A fitted model's guesses (not first-principles results).

* tetragonal Cu₉SbAs₂Se₁₂ (space group I4̄2m): ML-DFT (r2SCAN) vibrational Helmholtz energy A_vib at 298 K -38 meV atom⁻¹